Estimates for ideal, clean interfaces

Crystal & Functional & Remark & Work of separation [J/m²] \\
\hline
R$\bar{3}$c NaNO$_3$ (0001)/Pnnm OsP$_2$ (010) interface & ML-predicted r2SCAN+rVV10 & - & 1.3 \\
P4$_2$/ncm AuI (001)/Pca2$_1$ ZrO$_2$ (110) interface & ML-predicted r2SCAN+rVV10 & - & 0.4 \\
Pm-3m TmAu(100) on I4/mmm Ba4As2O(001) & ML-predicted r2SCAN+rVV10 & this method failed a lab check: work of separation & 1.3 \\
Pnnm NiSb$_2$ (010)/P2$_1$3 RuSi (110) interface & ML-predicted r2SCAN+rVV10 & this method failed a lab check: work of separation & 2.1 \\
P4/mmm PdHg (110)/P6$_3$/mmc La (0001) interface & ML-predicted r2SCAN+rVV10 & - & 2.4 \\
K (110)/Li$_2$O (110) (antifluorite type) stack & ML-predicted r2SCAN+rVV10 & this method failed a lab check: a work of adhesion's change between two substrates & 0.4 \\
Im$\bar{3}$m Nb (110)/Fddd BaAu$_2$P$_4$ (001) interface & ML-predicted r2SCAN+rVV10 & this method failed a lab check: work of separation & 3.7 \\
Al$_3$Sc (111)/TiO$_2$ (001) (anatase structure) stack & ML-predicted r2SCAN+rVV10 & this method failed a lab check: a work of adhesion's change between two substrates & 1.6 \\
P6$_3$/mmc Mg (10$\bar{1}$0)/Im$\bar{3}$m Cs (110) interface & ML-predicted r2SCAN+rVV10 & - & 0.6 \\
P$\bar{6}$m2 WC (10$\bar{1}$0)/P6$_3$mc CuI (0001)B interface & ML-predicted r2SCAN+rVV10 & this method failed a lab check: work of separation & 0.4 \\
Fm$\bar{3}$m CoSi$_2$ (111)/P6$_3$/mmc Ti (10$\bar{1}$0) interface & ML-predicted r2SCAN+rVV10 & - & 4.5 \\
P4$_2$/mnm IrO$_2$ (101)/Cmcm TiSi$_2$ (001) interface & ML-predicted r2SCAN+rVV10 & - & 4.1 \\